| Compound | Method | Remark | Valence band offset of the first layer with respect to the second layer [eV] |
|---|---|---|---|
| CdS/CdSe on ZnSe(110) | ML-HSE06 + spin-orbit coupling | this method failed a lab check | -0.76 |
| Al0.6875Ga0.3125As/GaAs0.125P0.875 on GaAs(001) | ML-HSE06 + spin-orbit coupling | this method failed a lab check | -0.15 |
| In0.4375Ga0.5625Sb/InAs0.8125Sb0.1875 heterojunction on a (001) InAs substrate | ML-HSE06 + spin-orbit coupling | this method failed a lab check | 0.53 |
| Al0.875Ga0.125As0.5625P0.4375/In0.5625Al0.375Ga0.0625As heterojunction on a (110) InP substrate | ML-HSE06 + spin-orbit coupling | this method failed a lab check | -0.25 |
| indium phosphide/Si0.09375Ge0.90625 heterojunction on a (110) InP substrate | ML-HSE06 + spin-orbit coupling | this method failed a lab check | -1.00 |
| In0.375Ga0.625As0.875Sb0.125/In0.25Al0.75As0.75Sb0.25 heterojunction on a (001) CdS0.5Se0.5 substrate | ML-HSE06 + spin-orbit coupling | this method failed a lab check | 0.26 |
| Zn0.3125Cd0.6875Se/In0.75Al0.1875Ga0.0625As on GaAs(001) | ML-HSE06 + spin-orbit coupling | this method failed a lab check | -0.82 |
| aluminum phosphide/Hg0.125Mg0.875S heterojunction on a (001) GaAs substrate | ML-HSE06 + spin-orbit coupling | this method failed a lab check | 1.31 |